# Neural-network predictions for real and hypothetical materials (not first-principles results)

Calculations on cubic CuNSm3 (Pm-3m) with ML-r2SCAN yield a DOS at the Fermi level of 0.662 per eV per atom. With ML-r2SCAN, we obtain for orthorhombic Ag6GeMg5 (Immm) a DOS at the Fermi level of 0.248 per eV per atom. With ML-r2SCAN, we obtain for orthorhombic MgRh3Zn2 (Cmmm) a DOS at the Fermi level of 0.493 per eV per atom. With ML-r2SCAN, we obtain for orthorhombic AlB7Nb2V6 (Pmm2) a DOS at the Fermi level of 0.337 per eV per atom.